At the ML-r2SCAN+rVV10 level, amorphous Al94W6 oxynitride with 30% N (remark: a learned potential made the glass) shows an E-modulus of 180 GPa.

At the ML-r2SCAN level, Co2GeS5 (P2_12_12) shows a predicted bandgap energy of 0.30 eV.

At the ML-r2SCAN+rVV10 level, MgSc2InSbS10 (Pca2_1) (temperature: 300) shows an average lattice thermal conductivity κL at 300 K without isotope scattering (Boltzmann transport equation, r2SCAN) of 1.79 W m-1 K-1.

According to ML-r2SCAN+rVV10 with HSE06 band edges, Mo(110) on Si2N2O(110) (sinoite structure) has a ΦBn of 3.81 eV.

According to ML-r2SCAN, CuMg2PdHg4 (I-42m) has a K0 of 72 GPa.

At the ML-r2SCAN level, a Ti2Cu3/AlAs(001) Schottky contact shows an interfacial energy σ of 0.25 J m-2.

At the ML model of a dielectric-dependent hybrid + spin-orbit coupling level, LaGa0.5Y0.5O3/SrHfO3, pseudomorphic on Ba0.5Pb0.5Hf0.5Ti0.5O3(001) (remark: this method failed a lab check) shows a valence band lineup (LaGa0.5Y0.5O3 measured from SrHfO3) of 0.49 eV.

At the ML-r2SCAN with HSE06's shift level, amorphous Ge37Sb27Se21Te15 (remark: a learned potential made the glass; this method failed a lab check) shows a predicted optical gap E_opt from Tauc extrapolation of 0.39 eV.